Surrogate-model predictions

With ML-estimated HSE06, we obtain for Zn in place of one Sn atom beside Si on the Sn site in romarchite (SnO) a binding energy (positive if they attract) (Fermi level at the valence band's top) of 0.18 eV.

Calculations on a Ba_Be substitution paired with magnesium at a beryllium site in wurtzite BeO with ML-predicted HSE06 yield a binding energy with pair and constituents neutral of 0.24 eV.